Surrogate-model predictions

| formula | space group | system | theory | remark | result |
|---|---|---|---|---|---|
| polar orthorhombic HfO2 | - | Cd interstitial with charge +2 | surrogate r2SCAN | - | migration barrier 1.65 eV |
| 4H-SiC | P63mc | nearest-neighbor pair of In in place of one Si atom and Ge in place of one Si atom | ML-estimated HSE06 | shallow levels aren't counted | thermodynamic charge transition level (0/-1) from the valence band 0.38 eV |